Rough figures, taken from calculations and perturbed at random

compound & symmetry & system & functional & remark & result \\
\hline
SiC & - & Si-site P with an adjacent Si vacancy in the +1 charge state, 4H & approximate r2SCAN & The program warned of excitonic_instability at the lowest form or on the highest hop, so an electronic state may not be the lowest; At the highest saddle the closed shell isn't the lowest electronic state; If the spin changes on the way, to 2 unpaired electrons, the barrier in r2SCAN could be as low as 5.53 eV; If the spin changes on the way, to 2 unpaired electrons, the barrier in HSE06 could be as low as 6.24 eV & long-range migration barrier (within the (0 0 1) plane) 5.7 eV \\
ZnS & - & 0 state of vacancy-mediated Se_S (V_S partner), zinc-blende & approximate r2SCAN & The r2SCAN search in 64 sites also met a path whose top is at only about 2.9 eV; The lowest form's or the saddle's largest moves, in the smaller cell and then in HSE06, add up to over 0.8 Å, so HSE06's value is less sure & rate-limiting migration barrier (in all three dimensions) 3.26 eV \\
TaC & - & Mg substituting Ta and migrating via a Ta vacancy, rock-salt & approximate r2SCAN & The lowest form has the vacancy as far from the guest as the definition allows, so they may repel, and be kept together only by the definition & migration barrier (in all three dimensions) 5.18 eV \\
zinc-blende GaSb & - & S(i) carrying total charge 0 & approximate HSE06 & The final single points moved r2SCAN's barrier by -0.23 eV, so it depends on the k-points, or on which electronic state a run finds & migration barrier (in all three dimensions) 1.12 eV \\
anatase titanium(IV) oxide & - & interstitial vanadium diffusion, +5 charge state & approximate DFT (r2SCAN) & - & three-dimensional migration energy 1.45 eV \\
wurtzite beryllium oxide & - & interstitial vanadium diffusion, q = +2, unpaired electrons: 3 & approximate DFT (r2SCAN) & - & ΔEm for migration in the (0 0 1) plane 1.21 eV \\
HfO2 & - & diffusing H interstitials in charge state +1, monoclinic & approximate r2SCAN & - & migration barrier (within the (1 0 0) plane) 0.25 eV \\
HfZrO4 & Pc & Ti_int(+4), ordered ferroelectric & approximate r2SCAN & The lowest form's or the saddle's largest moves, in the smaller cell and then in HSE06, add up to over 0.8 Å, so HSE06's value is less sure & diffusion barrier (along [1 0 0]) 2.74 eV \\
CoSi2 & Fm-3m & Zn on Co moving with a neighbouring V_Co, fluorite-type & approximate r2SCAN & - & activation energy for migration (in all three dimensions) 3.06 eV \\
BN & P63/mmc & F migration by the interstitial mechanism, hexagonal, charge -1 & approximate r2SCAN & - & migration enthalpy (within the (0 0 1) plane) 0.19 eV \\
Y2O3 & Ia-3 & diffusing Ga interstitials, q = +3, bixbyite & approximate HSE06 & - & migration barrier (in all three dimensions) 1.65 eV \\
fcc Pt & - & Sn(Pt) diffusing via V(Pt) & approximate r2SCAN & - & migration barrier (in all three dimensions) 1.13 eV \\
zinc-blende ZnSe & - & Sb interstitial, q = +1 & approximate r2SCAN & - & long-range migration barrier (in all three dimensions) 0.38 eV \\
Al & - & Ru(Al) diffusing via V(Al), fcc & approximate r2SCAN & - & migration barrier (in all three dimensions) 2.05 eV \\
YOF & R-3m & interstitial He atoms in the 0 charge state, rhombohedral & approximate HSE06 & - & migration barrier (within the (0 0 1) plane) 1.72 eV \\
CaF2 & - & Pd_int(+2), fluorite-type, unpaired electrons: 2 & approximate HSE06 & r2SCAN's barrier changed by -0.37 eV from the smaller supercell to the larger, so it may not be converged in the cell's size & long-range migration barrier (in all three dimensions) 2.27 eV \\